These calculated values have been blurred a little, so none is exact.

Here the solute segregation energy ΔE$_{seg}$ referenced to a bulk-like site in Ge for an interstitial Li atom at the GaAs-on-Ge(001) interface (impurity sheet density 0.78×10¹⁴ cm⁻²) is given by approximate DFT-r2SCAN as -0.16 eV.
Question: For vacancy-assisted diffusion of substitutional copper on cobalt sites in Co (P6$_3$/mmc, hexagonal, hcp), what is the highest saddle-point energy for solute jumps in approximate DFT-r2SCAN? Answer: 0.93 eV.
We consider F migration by the interstitial mechanism in Ta (Im-3m, bcc), for which the approximate DFT-r2SCAN three-dimensional migration energy is 0.23 eV.
The value we adopt for the approximate DFT-r2SCAN solute-vacancy binding energy (positive = attractive) of W migration by the vacancy mechanism in Rh (Fm-3m, fcc, on Rh's site, paired with a vacancy of Rh) is about -0.1 eV.
Result for a LaOBr/MoO$_3$ heterobilayer (remark: this method failed a lab check: barrier for holes), approximate r²SCAN+rVV10 with HSE06 band edges level, VBO (MoO$_3$ − LaOBr): -1.3 eV.
We report the approximate r²SCAN+rVV10 with HSE06 band edges CBO (SrTe − SrMoO$_4$) for Fm-3m SrTe(100) on I41/a SrMoO4(001) as about 1.09 eV.
The approximate DFT-r2SCAN functional places the energy of segregation to the interface from within GaAs for Al$_{0.25}$Ga$_{0.75}$As on GaAs(001) with H incorporated interstitially at the interface (impurity sheet density 1.56×10¹⁴ cm⁻²) at -0.02 eV.
For a system consisting of B on Mg's site next to a vacancy of Mg in MgO (Fm-3m), the approximate DFT-HSE06 acceptor level (0/-) above E$_v$ is about 0.40 eV.
The approximate DFT-HSE06 number for the three-dimensional migration energy of S migration by the interstitial mechanism in SiC (F-43m, 3C, charge 0) (remark: r2SCAN's barrier changed by +0.32 eV from the smaller supercell to the larger, so it may not be converged in the cell's size) is about 1.53 eV.
